Estimated by a model fitted to DFT

Formula; Space group; System; Theory; Remark; Result
boron nitride; F4̄3m; barium–carbon defect pair (Ba_B–C_N); surrogate HSE06; -; association energy (> 0 is attractive) for Ba_B⁰ + C_N⁻ → (Ba_B–C_N)⁻ 0.38 eV
InGaZnO4; P2/m; Ca on In's site next to Mg on In's site, an ordered alloy; ML-HSE06; -; association energy (> 0 is attractive) for p-type limit, EF = Ev 0.48 eV
diamond cubic elemental silicon; Fd3̄m; tellurium–manganese defect pair (Te_Si–Mnᵢ); ML-predicted HSE06; shallow levels aren't counted; E(+/2+) - E_VBM 0.3 eV
fluorite-type calcium difluoride; -; interstitial niobium diffusion, doubly positive; estimated HSE06; -; migration barrier 2.55 eV